Machine-learning estimates, not calculations

ML-r2SCAN+rVV10 gives ZrGe2(010) deposited on SiS2(010) (remark: this method failed a lab check: work of separation) a W_sep of 0.97 J/m2.
ML-r2SCAN+rVV10 predicts that F-43m AlP(110) on Fm-3m KI(110) has a W_sep of 0.38 J/m2.